Compound	Symmetry	System	Theory	Result
BaCaGeO4	Pnma, no. 62	-	ML-r2SCAN+rVV10	compression modulus 87 GPa
Hf	P63/mmc	dilute Ru solute	ML-r²SCAN	solution energy relative to the elemental solute 0.50 eV
antifluorite-type Na2O (111)–W (110) interface	-	-	ML-r2SCAN+rVV10 with HSE06 band edges	Schottky barrier Φn 2.50 eV
SiO2 (101) (α-cristobalite type)–Pt (111) interface	-	-	ML-r2SCAN+rVV10 with HSE06 band edges	Schottky barrier Φn 4.67 eV